# Machine-learning estimates for real and hypothetical materials (not simulated directly)

a film of MoIr on SiGe (110) was studied in ML-r²SCAN, where its interfacial energy per unit area (γ_int) equals 0.47 J m⁻².
Within ML-r²SCAN, a film of ZrN on ZnS (110) is found to have an interfacial energy per unit area (γ_int) of 0.98 J m⁻².
Within ML-r²SCAN, a film of NbRh on In2AsP (110) is found to have an interfacial energy per unit area (γ_int) of 0.34 J m⁻².
a film of WB on AlAs (001) was studied in ML-r²SCAN, where its interfacial energy per unit area (γ_int) equals 2.07 J m⁻².
Within ML-r²SCAN, a film of V5Si3 on ZnO (10-10) is found to have an interfacial energy per unit area (γ_int) of 1.49 J m⁻².
ScAs on ZnTe(110) was studied in ML-r²SCAN, where its interfacial energy per unit area (γ_int) equals 0.46 J m⁻².
Within ML-r²SCAN, LaNi3 on SiGe(001) is found to have an interfacial energy per unit area (γ_int) of -0.91 J m⁻².
Within ML-r²SCAN, a film of LaPt2 on Ga2AsSb (001) is found to have an interfacial energy per unit area (γ_int) of 0.08 J m⁻².
a film of AuGa on c-BN (110) was studied in ML-r²SCAN, where its interfacial energy per unit area (γ_int) equals 3.61 J m⁻².
Within ML-r²SCAN, a film of TiNi on AlAs (110) is found to have an interfacial energy per unit area (γ_int) of 0.51 J m⁻².
a film of Y5Ge3 on ZnTe (001) was studied in ML-r²SCAN, where its interfacial energy per unit area (γ_int) equals -0.61 J m⁻².
Nb2Se on 4H-SiC(000-1) was studied in ML-r²SCAN, where its interfacial energy per unit area (γ_int) equals 1.49 J m⁻².
a film of NiGe on AlN (000-1) was studied in ML-r²SCAN, where its interfacial energy per unit area (γ_int) equals 2.15 J m⁻².
a film of LaZn on ZnO (000-1) was studied in ML-r²SCAN, where its interfacial energy per unit area (γ_int) equals -3.80 J m⁻².
VNi2 on Ga2AsSb(001) was studied in ML-r²SCAN, where its interfacial energy per unit area (γ_int) equals 0.82 J m⁻².
Within ML-r²SCAN, a film of MoPt2Si3 on GaAs (001) is found to have an interfacial energy per unit area (γ_int) of 0.90 J m⁻².
CuZn on AlN(0001) was studied in ML-r²SCAN, where its interfacial energy per unit area (γ_int) equals 1.94 J m⁻².
Within ML-r²SCAN, a film of NbNi3 on AlN (10-10) is found to have an interfacial energy per unit area (γ_int) of 2.28 J m⁻².
a film of VPt on GaAs (110) was studied in ML-r²SCAN, where its interfacial energy per unit area (γ_int) equals 0.93 J m⁻².
a film of TiB on ZnO (000-1) was studied in ML-r²SCAN, where its interfacial energy per unit area (γ_int) equals -2.63 J m⁻².
a film of Ir2Si on AlN (000-1) was studied in ML-r²SCAN, where its interfacial energy per unit area (γ_int) equals 1.81 J m⁻².
a film of Ag3Sn on 4H-SiC (0001) was studied in ML-r²SCAN, where its interfacial energy per unit area (γ_int) equals 1.80 J m⁻².
Au2Ga on Ge(111) was studied in ML-r²SCAN, where its interfacial energy per unit area (γ_int) equals 0.34 J m⁻².
a film of PdH on AlN (10-10) was studied in ML-r²SCAN, where its interfacial energy per unit area (γ_int) equals 1.31 J m⁻².
a film of Ti2Ga on GaP (001) was studied in ML-r²SCAN, where its interfacial energy per unit area (γ_int) equals 0.11 J m⁻².
Within ML-r²SCAN, a film of ZrC on Si (110) is found to have an interfacial energy per unit area (γ_int) of 0.90 J m⁻².
Pd2Si on 6H-SiC(000-1) was studied in ML-r²SCAN, where its interfacial energy per unit area (γ_int) equals 1.84 J m⁻².
a film of Nb4N5 on diamond (001) was studied in ML-r²SCAN, where its interfacial energy per unit area (γ_int) equals 4.29 J m⁻².
Within ML-r²SCAN, a film of ScNi on InAs (001) is found to have an interfacial energy per unit area (γ_int) of -0.53 J m⁻².
Within ML-r²SCAN, FeZn13 on 6H-SiC(0001) is found to have an interfacial energy per unit area (γ_int) of 1.73 J m⁻².
Within ML-r²SCAN, a film of NiSi2 on Ga2AsP (110) is found to have an interfacial energy per unit area (γ_int) of 0.93 J m⁻².
Within ML-r²SCAN, a film of TaIr on 6H-SiC (0001) is found to have an interfacial energy per unit area (γ_int) of 1.26 J m⁻².